Machine-learning estimates, not calculations

Compound, Method, Remark, Interface separation energy [J m⁻²]
cubic CoAl(100) on top of orthorhombic SrHfO3(010), estimated r2SCAN+rVV10, this method failed a lab check: work of separation, 3.51
F-43m AgI(110) on I-42d CuInTe2(001), estimated r2SCAN+rVV10, -, 0.21
face-centered cubic Rh(100) on top of hexagonal Hf(10-10), estimated r2SCAN+rVV10, -, 6.19
pyrite-type PdSb2(100) on top of face-centered cubic Rh(111), estimated r2SCAN+rVV10, -, 2.53
rhombohedral PtTe(0001) on top of rhombohedral Pt3Te4(0001), estimated r2SCAN+rVV10, -, 0.69
cubic HfRu(111) on top of orthorhombic Pd3Te2(021), estimated r2SCAN+rVV10, -, 3.6
NaCl-type KH(110) on top of cubic Mg2Ge(110), estimated r2SCAN+rVV10, -, 0.83
tetragonal Si3Ge(110) [diamond structure (100)] on top of orthorhombic MoO3(100), estimated r2SCAN+rVV10, -, 2.03
tetragonal AgInSe2(110) on top of cubic BaF2(110), estimated r2SCAN+rVV10, -, 0.58
Fm-3m Co2MnGa(110) on Im-3m W(111), estimated r2SCAN+rVV10, -, 4.87
hexagonal Hf5Al3N(0001) on top of CrB-type NiB(111), estimated r2SCAN+rVV10, -, 3.75
D03-ordered Fe3Al(110) on top of tetragonal ZnSnP2(110), estimated r2SCAN+rVV10, this method failed a lab check: work of separation, 2.49
tetragonal CuAu(001) on top of tetragonal Hf2Si(211), estimated r2SCAN+rVV10, -, 3.79
face-centered cubic Pd(111) on top of cubic ZnS(111)A, estimated r2SCAN+rVV10, this method failed a lab check: work of separation, 1.97
face-centered cubic Rh(100) on top of rhombohedral Ba3As2O8(01-12), estimated r2SCAN+rVV10, this method failed a lab check: work of separation, 0.96
I4/mmm Hf3Te2(001) on Fm-3m NiSi2(110), estimated r2SCAN+rVV10, -, 0.46